Crystal & Symmetry & Functional & Remark & Band gap E$_{g}$ neglecting spin-orbit coupling (r2SCAN) [eV] \\
\hline
Ca$_{3}$Se$_{2}$S & Immm & ML-r2SCAN & - & 2.5 \\
Nd$_{3}$Si$_{2}$SbPd$_{2}$Se$_{9}$ & P42$_{1}$2 & ML-r2SCAN & 4f levels left out & 1.1 \\
ordered In$_{0.5}$Al$_{0.5}$Br$_{2}$ & P2/c & ML-r2SCAN & - & 3.7 \\
C$_{16}$H$_{11}$Ag$_{3}$O$_{2}$ & P$\bar{1}$ & ML-r2SCAN & - & 2.3 \\
Ba$_{3}$ScTa$_{3}$N$_{8}$ & R$\bar{3}$m & ML-r2SCAN & - & 0.6 \\
AgNb$_{2}$PS$_{10}$ & C2/c & ML-r2SCAN & - & 1.6 \\
Na$_{25}$CuAg$_{2}$O$_{18}$ & P$\bar{3}$ & ML-r2SCAN & - & 1.0 \\
Be2Ga2Sn4F17 & P21 & ML-r2SCAN & - & 3.7 \\
Ba$_{2}$AlInTe$_{5}$ & Cmc2$_{1}$ & ML-r2SCAN & - & 1.0 \\
Cs6Rb3Na6ICl2O18 & Ibam & ML-r2SCAN & - & 2.4 \\
SrAl$_{2}$ZrO$_{6}$ & C2 & ML-r2SCAN & - & 4.9 \\
Fr4K3Na4Y2Cl17 & C2/m & ML-r2SCAN & - & 5.5 \\